Learned estimates of DFT results for possibly hypothetical materials (not first-principles results):

[ML-r²SCAN] Mo2PdTi6 (space group P-3m1, No. 164): absorption of a small sphere in water (700 to 1350 nm) = 3.86 μm²/μm³
[ML-r²SCAN] TiZr3C3N (space group R3m): absorption of a small sphere in water (700 to 1350 nm) = 10.3 μm²/μm³